| crystal | symmetry | system | method | result |
|---|---|---|---|---|
| (110)-oriented Mg$_{43}$Zr$_2$B$_{14}$N$_{10}$ surface | F$\bar{4}$3m | - | ML-RPBE | E$_{ads}$ of OH (RPBE) -1.92 eV |
| (11$\bar{2}$2)-oriented ScZrIr surface | P$\bar{6}$2m | - | an ML model of the study of adsorption in HSE06+D4 (starting from r2SCAN's structures) | HSE06+D4 adsorption energy of fluorine -3.09 eV |
| (14$\bar{5}$0)-oriented BaPt$_{12}$Cu$_{21}$Zn$_2$ surface | R$\bar{3}$ | - | ML-RPBE | sulfur adsorption energy calculated with the RPBE functional -1.49 eV |
| Fe3Rh3Pt2 | Pmmm | (310) surface | ML-RPBE | hydrogen adsorption energy calculated with the RPBE functional -0.48 eV |
| (112)-oriented BaZnIn$_2$Sn surface | I4mm | - | ML-r2SCAN meta-GGA | adsorption energy E$_{ads}$ of H at the r2SCAN level -0.11 eV |
| (201)-oriented NaSrBe$_4$As$_4$ surface | Cmmm | - | ML-r2SCAN meta-GGA | adsorption energy E$_{ads}$ of C at the r2SCAN level 3.62 eV |
| (100)-oriented AlSb$_4$Ru surface | P2$_1$/c | - | ML-RPBE | oxygen adsorption energy calculated with the RPBE functional 0.12 eV |
| Mo4N5 | I4/m | (001) surface | ML-RPBE | E$_{ads}$ of CO (RPBE) -0.81 eV |
| (001)-oriented ThCoC surface | P4$_2$/mmc | - | ML-r2SCAN meta-GGA | adsorption energy E$_{ads}$ of H at the r2SCAN level -0.68 eV |
| (0001)-oriented VBeIn surface | P$\bar{6}$m2 | - | ML-BEEF-vdW, on RPBE's structures | adsorption energy ΔE_O calculated with the BEEF-vdW functional -1.86 eV |
| (012)-oriented Ni$_3$ScSi$_4$ surface | P2$_1$/m | - | ML-r2SCAN meta-GGA | adsorption energy E$_{ads}$ of S at the r2SCAN level -2.03 eV |
| (0001)-oriented Ca$_2$Bi$_{12}$Se$_7$O$_{14}$ surface | R$\bar{3}$ | - | ML-RPBE | hydrogen adsorption energy calculated with the RPBE functional -0.29 eV |